Wherever a method is named below, the value is a machine-learned estimate of what it would give, not a calculation or measurement. Some random noise has been added.

ML-estimated HSE06 predicts the binding energy of the complex (neutral pair from neutral constituents, energy cost of separating the pair) for the Cl_{Ge}–N_{i} center in α-Ge to be 2.2 eV.
Based on ML-estimated HSE06, the binding energy (positive if they attract) (between neutral defects) for a substitutional selenium impurity complexed with a substitutional calcium impurity (SeSi–CaSi) in diamond cubic Si (Fd-3m, #227) is estimated at about 2.9 eV.
ML-estimated HSE06 predicts the binding energy Eb for neutral defects (> 0 is attractive) for a Ta substitutional on B adjacent to a Cr substitutional on B (Ta(B)–Cr(B)) in cubic BAs to be about 1.5 eV.
This section concerns a Ca dopant on a Ge site next to a Mg dopant on a Ge site in zinc-blende Si0.5Ge0.5 (ordered alloy phase), whose Eb (energy released on pairing) for neutral pair from neutral constituents in ML-estimated HSE06 is about 1.0 eV.
We consider In on Si's site next to Y on Ge's site in zinc-blende SiGe (F-43m, an ordered alloy), for which the ML-estimated HSE06 binding energy (positive if they attract) (between neutral defects) is 0.9 eV.
